Rough figures, taken from calculations and perturbed at random.

If approximate PBE0 is used for F on O's site next to La on Hf's site in HfSiO4 (I41/amd), the resulting transition level above valence band (+1/0) is 0.68 eV.
When a N-for-O substitution in MgO is treated with approximate PBE0, the transition level above valence band (+1/0) is 1.92 eV.
In the case of a Mg-for-Al substitution in rhombohedral LaAlO<sub>3</sub> (R-3c, #167), the transition level above valence band (+2/+1) from approximate PBE0 is 0.0 eV.
Going by approximate r2SCAN meta-GGA, the transition level above valence band (+2/0) for a defect pair of a Si-for-B substitution and interstitial H in BN (F-43m, #216) should be 2.1 eV.
Property: transition level above valence band (+5/-1); system: C on O's site next to Ta on Zr's site in monoclinic ZrO2 (P21/c); approximate r2SCAN meta-GGA value: about 1.7 eV.
For Li on Zn's site next to Sn on Ga's site in InGaZnO4 (P2/m, an ordered alloy), the transition level above valence band (+1/0) expected from approximate HSE06 hybrid DFT is -0.07 eV.
Using approximate PBE0, we find that the transition level above valence band (+2/0) for a defect pair of a Cl-for-O substitution and an Y-for-Zr substitution in baddeleyite (ZrO<sub>2</sub>) (remark: the host may rearrange around Cl_O–Y_Zr(+2)) is about 0.98 eV.
Modelling a defect pair of a Ga-for-Al substitution and a Ge-for-Al substitution in corundum (Al<sub>2</sub>O<sub>3</sub>) (remark: some electrons of Ga_Al–Ge_Al(-3) may be the host's own) with approximate PBE0, one finds that the transition level above valence band (-1/-3) is 8.1 eV.
If approximate HSE06 hybrid DFT is used for As on Ga's site next to In on Ga's site in zinc-blende GaAs (F-43m), the resulting transition level above valence band (+2/+1) is 0.9 eV.
Note on a defect pair of a P-for-Si substitution and a Ge-site vacancy in zinc-blende Si<sub>0.5</sub>Ge<sub>0.5</sub> (F-43m, #216, ordered arrangement of the alloy atoms) (remark: P_Si–v_Ge(-1) can rearrange into a lower defect; P_Si–v_Ge(-2) can rearrange into a lower defect): transition level above valence band (-1/-2) with approximate HSE06 hybrid DFT is 1.39 eV.
With exchange and correlation described by approximate HSE06 hybrid DFT, the transition level above valence band (+1/0) for a defect pair of a Ga-site vacancy and interstitial H in GaN is about 0.41 eV.
This section concerns N on O's site next to P on Si's site in alpha-quartz SiO2 (P3221), whose transition level above valence band (+1/0) in approximate HSE06 hybrid DFT is 1.25 eV.
For a defect pair of a Cl-for-O substitution and a Sr-for-Zr substitution in monoclinic ZrO<sub>2</sub>, the transition level above valence band (-1/-2) expected from approximate HSE06 hybrid DFT is 5.40 eV.
In this work, the transition level above valence band (0/-2) for a defect pair of a Nb-for-Hf substitution and interstitial N in m-HfO<sub>2</sub> (remark: Nb_Hf–N_i(-2) can rearrange into a lower defect; Nb_Hf–N_i can rearrange into a lower defect) at the approximate r2SCAN meta-GGA level is 2.33 eV.
In approximate r2SCAN meta-GGA, the transition level above valence band (-4/-6) associated with a W-for-Hf substitution in polar orthorhombic HfO<sub>2</sub> (Pca2<sub>1</sub>, #29) (remark: some electrons of W_Hf(-4) may be the host's own; some electrons of W_Hf(-6) may be the host's own; W_Hf(-6) may not be converged; the host may rearrange around W_Hf(-6)) is 5.31 eV.
